A fitted model's guesses for materials that may not exist

Formula & Space group & System & Method & Remark & Result \\
\hline
ZrSc6CoRh5 & Cm & - & ML-DFT-r2SCAN & - & plasma frequency 3.15 eV \\
TaMn2Zn & Fm-3m & - & ML-DFT-r2SCAN & - & G 64 GPa \\
Os$_3$CrB$_8$ & P6$_3$/mmc & (10$\bar{1}$2) facet & ML-RPBE & - & adsorption energy of CO calculated with the RPBE functional -1.76 eV \\
FeYBC & Pmc2$_1$ & (010) facet & an ML model of the study of adsorption in HSE06 (starting from r2SCAN's structures) & - & E$_{ads}$(O) from HSE06 -1.78 eV \\
NbTiBi$_2$NdO$_9$ & P2$_1$ & (001) facet & ML-DFT-PBEsol & - & γ$_{surf}$ 0.88 J/m2 \\
amorphous Ag4Nb68S28 & - & - & ML-r2SCAN+rVV10 & a learned potential made the glass & energy of formation -0.50 eV per atom \\
non-crystalline (La$_2$O$_3$)$_{0.482}$(In$_2$O$_3$)$_{0.336}$(SiO$_2$)$_{0.182}$ & - & - & ML-r2SCAN+rVV10 & a learned potential made the glass & density 6.15 g/cc \\
Zn$_2$Ir$_5$GeB$_2$ & P3 & - & ML-DFT-r2SCAN & - & formation energy from the elements -0.28 eV per atom \\
TiGeF6 & Fm-3m & - & ML-DFT-r2SCAN & - & electron effective mass 15.6 m_0 \\
PbTiO3/KTa0.5Nb0.5O3 on Ba0.5Sr0.5TiO3(001) & - & - & an ML model of a dielectric-dependent hybrid with spin–orbit coupling & this method failed a lab check & conduction band offset ΔE$_c$ (positive if lower in PbTiO$_3$) -0.21 eV \\
NaCl (100)/Si (111) & - & - & ML-r2SCAN+rVV10 with HSE06 band edges & - & valence band offset ΔE$_v$ (positive if lower in Si) -4.07 eV \\
Au$_2$Pd$_3$H & I4cm & - & ML-DFT-r2SCAN & - & B$_0$ 171 GPa \\
ScAl2Cu4Pd3Pt10 & P-1 & - & ML-DFT-r2SCAN & - & formation energy from the elements -0.54 eV per atom \\
AlSb$_{0.5625}$P$_{0.4375}$/GaSb$_{0.8125}$As$_{0.1875}$, (001) orientation, at the in-plane lattice constant of InAs & - & - & ML-HSE06 with spin–orbit coupling & this method failed a lab check & conduction band offset ΔE$_c$ (positive if lower in AlP$_{0.4375}$Sb$_{0.5625}$) -0.11 eV \\
Al$_{0.75}$In$_{0.25}$P/ZnSe$_{0.5}$S$_{0.5}$, (001) orientation, at the in-plane lattice constant of GaAs & - & - & ML-HSE06 with spin–orbit coupling & this method failed a lab check & conduction band offset ΔE$_c$ (positive if lower in In$_{0.25}$Al$_{0.75}$P) 0.14 eV \\
amorphous W88B12 oxide & - & - & ML-r2SCAN+rVV10 & a learned potential made the glass & density 5.11 g/cc \\